README: all listed values are machine-learned estimates of what the stated method would give and should not be cited as calculations or measurements. Some random noise has been added.

Estimated overall binding energy for the vacancy-centred Sn2Zn2V cluster in germanium (remark: all defects neutral) (ML-predicted HSE06): 3.67 eV.
For an interstitial Ag atom at the boundary between Ge(001) and a film of ZrSi (remark: an idealized interface), the interfacial segregation energy at the ML-predicted r2SCAN level of theory is -2.12 eV.
What does ML-predicted HSE06 give for the neutral-interstitial binding energy of the defect in silicon made by adding the Cr interstitial to a cluster of three Se substituted next to a vacancy? about 1.2 eV.
The ML-predicted HSE06 defect-defect binding energy for Cl at an interstitial site adjacent to one vanadium atom in place of a host W atom in bulk 2H-WS2 (remark: all defects neutral) is 0.8 eV.
The ML-predicted r2SCAN data give the segregation energy for Mg on a host lattice site at the Ge(001) face beneath a layer of ScB2 (remark: an idealized interface) as about -1.7 eV.
According to ML-predicted r2SCAN, the segregation energy (minimum dopant energy over interface sites minus its energy within the semiconductor) for interstitial H at the buried interface of amorphous AlO1.29N0.14-covered Si(001) (remark: an idealized interface; a learned potential made the glass) equals -0.8 eV.
The ML-predicted r2SCAN result for the segregation energy of S on a host lattice site in the interfacial region of Ni3Ge (Cu3Au type)/Si(001) (remark: an idealized interface) is -1.94 eV.
In the ML-predicted HSE06 description of one F atom in place of a host O atom adjacent to one Mg atom in place of a host Ti atom in rutile TiO2, the pair binding strength (energy by which the neutral pair lies below its separate neutral constituents) is about 4.1 eV.
Result for one Sn atom in place of a host Ge atom next to one C atom in an interstitial position in SiGe (F-43m), ML-predicted HSE06 level, binding energy (cost of moving the two defects far apart, all species neutral): 0.5 eV.
Estimated total vacancy-dopant binding energy for a monovacancy with three N substituted in its first shell in silicon (remark: all defects neutral) (ML-predicted HSE06): 7.2 eV.
ML-predicted HSE06 | the C interstitial and Sn occupying one Zn site side by side in ZnTe (F-43m) | binding energy (neutral pair relative to its separate neutral parts, positive if bound) | 2.0 eV
Applied to a single Ta interstitial next to the F_Si substitutional defect in SiGe (F-43m), ML-predicted HSE06 gives the pair binding strength (energy by which the neutral pair lies below its separate neutral constituents) as 2.4 eV.
Next is an extra Mo atom between lattice sites at the boundary between Si(111) and a film of Ta2Co (remark: an idealized interface), where ML-predicted r2SCAN puts the interface segregation energy (lowest-energy interface site minus semiconductor bulk site) at about -2.3 eV.
For PtCoO2(01-12) (delafossite structure) covered first with an amount of B equivalent to 0.50 ML and then with Rh(111) (remark: not checked against measurements), the relaxed work of adhesion at the ML-predicted r2SCAN level of theory is about 3.1 J/m².
